{"compound": "BeSn2N2", "space_group": "Pmc21", "method": "ML-r²SCAN, quasi-harmonic to first order", "average linear CTE at 300 K (r2SCAN) [ppm/°C]": 8}
{"compound": "tetragonal FeSe", "space_group": "P4/nmm", "method": "ML-r²SCAN+rVV10", "mean linear CTE at 300 K [ppm/°C]": 15}
{"compound": "Ba4Ta6O19", "space_group": "I23", "method": "ML-r²SCAN, quasi-harmonic to first order", "average linear CTE at 300 K (r2SCAN) [ppm/°C]": 8}
{"compound": "tetragonal Zn₃Cu₁₃", "space_group": "P4/mmm", "method": "ML-r²SCAN, quasi-harmonic to first order", "average linear CTE at 300 K (r2SCAN) [ppm/°C]": 16}
{"compound": "Hf2Ti2N3", "space_group": "C2/m", "method": "ML-r²SCAN, quasi-harmonic to first order", "average linear CTE at 300 K (r2SCAN) [ppm/°C]": 6}
{"compound": "rhombohedral Hf₃Ca₅N₈", "space_group": "R-3m", "method": "ML-r²SCAN, quasi-harmonic to first order", "average linear CTE at 300 K (r2SCAN) [ppm/°C]": 10}
{"compound": "rhombohedral PtCa₄O₆", "space_group": "R-3c", "method": "ML-r²SCAN", "mean linear CTE at 300 K [ppm/°C]": 12}
{"compound": "tetragonal Pt₂Rh₅W", "space_group": "I4/mmm", "method": "ML-r²SCAN, quasi-harmonic to first order", "average linear CTE at 300 K (r2SCAN) [ppm/°C]": 8}
{"compound": "tetragonal GaGe₃", "space_group": "I-42d", "method": "ML-r²SCAN+rVV10, quasi-harmonic to first order", "average linear CTE at 300 K (r2SCAN) [ppm/°C]": 8}
{"compound": "cubic AlRuVGe", "space_group": "F-43m", "method": "ML-r²SCAN, quasi-harmonic to first order", "average linear CTE at 300 K (r2SCAN) [ppm/°C]": 10}
{"compound": "monoclinic Mo₂NdPrO₆", "space_group": "P2₁/c", "method": "ML-r²SCAN+U", "mean linear CTE at 300 K [ppm/°C]": 7}
{"compound": "orthorhombic CdAg₅Li₂", "space_group": "Pbam", "method": "ML-r²SCAN, quasi-harmonic to first order", "average linear CTE at 300 K (r2SCAN) [ppm/°C]": 23}
{"compound": "YNi5B2", "space_group": "Immm", "method": "ML-r²SCAN", "mean linear CTE at 300 K [ppm/°C]": 10}
{"compound": "monoclinic Au₅Sn₆Ni₃V₆", "space_group": "C2/m", "method": "ML-r²SCAN, quasi-harmonic to first order", "average linear CTE at 300 K (r2SCAN) [ppm/°C]": 12}
{"compound": "tetragonal Pt₁₂Rh₃Fe", "space_group": "P4/mmm", "method": "ML-r²SCAN, quasi-harmonic to first order", "average linear CTE at 300 K (r2SCAN) [ppm/°C]": 9}
{"compound": "hexagonal AlB₂", "space_group": "P6/mmm", "method": "ML-r²SCAN, quasi-harmonic to first order", "average linear CTE at 300 K (r2SCAN) [ppm/°C]": 11}
{"compound": "LiSc2Si", "space_group": "P21/m", "method": "ML-r²SCAN, quasi-harmonic to first order", "average linear CTE at 300 K (r2SCAN) [ppm/°C]": 13}
{"compound": "tetragonal VAlN₂", "space_group": "P4/mmm", "method": "ML-r²SCAN", "mean linear CTE at 300 K [ppm/°C]": 7}
{"compound": "triclinic HgBiN", "space_group": "P-1", "method": "ML-r²SCAN, quasi-harmonic to first order", "average linear CTE at 300 K (r2SCAN) [ppm/°C]": 24}
{"compound": "orthorhombic CrW₆V", "space_group": "Cmmm", "method": "ML-r²SCAN, quasi-harmonic to first order", "average linear CTE at 300 K (r2SCAN) [ppm/°C]": 5}
{"compound": "tetragonal AgPt₂Zr", "space_group": "I4/mmm", "method": "ML-r²SCAN, quasi-harmonic to first order", "average linear CTE at 300 K (r2SCAN) [ppm/°C]": 10}
{"compound": "trigonal Ir₂Co", "space_group": "P-3m1", "method": "ML-r²SCAN, quasi-harmonic to first order", "average linear CTE at 300 K (r2SCAN) [ppm/°C]": 8}
{"compound": "Ba2RuO6", "space_group": "P-1", "method": "ML-r²SCAN, quasi-harmonic to first order", "average linear CTE at 300 K (r2SCAN) [ppm/°C]": 17}
{"compound": "tetragonal Ti₂TeSb₃", "space_group": "P-4m2", "method": "ML-r²SCAN, quasi-harmonic to first order", "average linear CTE at 300 K (r2SCAN) [ppm/°C]": 12}